Estimates, from a fitted model

For each compound: ML-estimated band gap [eV]; ML-estimated coefficient of linear thermal expansion [10⁻⁶ K⁻¹]
trigonal BaCd2N2 (P-3m1): 0.97 12
Gd0.04Sm1.96CdO4: 3.96 9
Al3PS7: 3.43 12
Be3P2: 1.56 9
Ga0.03TePb0.97: 0.34 20
Pb0.74Sr0.26Se: 0.90 19
As4Ga2Sr3: 1.14 13
Sn0.9682Ge0.0618Te: 0.24 19
Na0.98Rb0.02Cl: 8.41 40
Tl0.92In0.8Sn0.08Se2: 1.69 10
Al0.7Sb1.3Te0.3: 0.86 9
PbTe0.8Se0.2: 0.24 21
Ge2Ni3O28Pt3Sc10: 2.61 8
Na0.86Li0.14Sb3O8: 3.70 9
CsSe6Zr2: 1.21 19
Ba2CrCu0.6Be2.4O6: 2.58 10
AgMnS4: 1.66 14
H6FeCO3F4: 3.89 21
Mg2SnTe4: 0.88 12
monoclinic AsNiTe3 (C2/m): 0.36 16
BiCuIn3O8Pt: 1.62 9
CuErEuO3: 2.04 9
CdCsNdSe3: 2.49 19
cubic Br6Cs2KY (Fm-3m): 5.43 34
Cu1.9Zn0.1O: 2.39 2.5
C3O7Re: 3.12 21
K0.15Na6.85NbAs4 (Pmn21): 1.32 28
Ca0.08HgCd0.92O2: 2.36 9
Zn5.4GaSn0.6O8: 3.00 6.4
RbTaSe2O7: 4.50 20
Ca4.5Ba0.5Si3: 1.03 15
GeS2Sm2Te3: 0.94 14